Properties predicted by machine learning (not simulated directly):

Q: What does ML-r²SCAN+rVV10 give for Au(111)/Ga-terminated Ti₂GaC(0001) (211 MAX structure) (remark: this method failed a lab check)?
A: The separation work is 2.5 J m-2.

Q: What does ML-r²SCAN+rVV10 give for Au(001)/Ta₂C(0001) (anti-CdI2 structure) (remark: this method failed a lab check)?
A: The separation work is 4.3 J m-2.

Q: What does ML-r²SCAN+rVV10 give for Nb(110) on SrF2(111) (fluorite structure) (remark: this method failed a lab check)?
A: The separation work is 0.6 J m-2.

Task: estimate the ML-r²SCAN+rVV10 result for Mg(0001)/TaN-terminated TaN(101̄1) (tungsten carbide structure) (remark: this method failed a lab check).
Answer: separation work 2.1 J m-2

Q: What does ML-r²SCAN+rVV10 give for Co(0001) on V-ended VB2(0001) (aluminium diboride structure) (remark: this method failed a lab check)?
A: The separation work is 5.3 J m-2.

Q: What does ML-r²SCAN+rVV10 give for Ga(010)/BN(0001) (layered boron nitride structure) (remark: this method failed a lab check)?
A: The separation work is 0.3 J m-2.

Q: What does ML-r²SCAN+rVV10 give for CuAu(101)/Sr-terminated SrHfO₃(101) (orthorhombic perovskite structure) (remark: this method failed a lab check)?
A: The separation work is 1.0 J m-2.

Task: estimate the ML-r²SCAN+rVV10 result for CuPd(110)/VB(101) (CrB structure) (remark: this method failed a lab check).
Answer: separation work 3.9 J m-2

Task: estimate the ML-r²SCAN+rVV10 result for RuAl(110)/Si-terminated RuSi(111) (caesium chloride structure) (remark: this method failed a lab check).
Answer: separation work 3.7 J m-2

Task: estimate the ML-r²SCAN+rVV10 result for Pd(111) on Ti-ended Ti3SiC2(0001) (312 MAX structure) (remark: this method failed a lab check).
Answer: separation work 5.6 J m-2

Q: What does ML-r²SCAN+rVV10 give for W(110)/BaO-terminated BaZrO₃(001) (cubic perovskite structure) (remark: this method failed a lab check)?
A: The separation work is 1.0 J m-2.

Task: estimate the ML-r²SCAN+rVV10 result for CuPd(110) on BaSO4(100) (baryte structure) (remark: this method failed a lab check).
Answer: separation work 0.6 J m-2

Task: estimate the ML-r²SCAN+rVV10 result for Ir(001)/LiNbO₃(112̄0) (lithium niobate structure) (remark: this method failed a lab check).
Answer: separation work 1.6 J m-2

Q: What does ML-r²SCAN+rVV10 give for Pt₃Sn(111)/Ti₅Si₃(101̄0) (Mn5Si3 structure) (remark: this method failed a lab check)?
A: The separation work is 4.0 J m-2.

Task: estimate the ML-r²SCAN+rVV10 result for Co(0001)/WSi₂(001) (molybdenum disilicide structure) (remark: this method failed a lab check).
Answer: separation work 4.1 J m-2

Q: What does ML-r²SCAN+rVV10 give for W(110)/Ta-terminated TaN(101̄2) (tungsten carbide structure) (remark: this method failed a lab check)?
A: The separation work is 4.8 J m-2.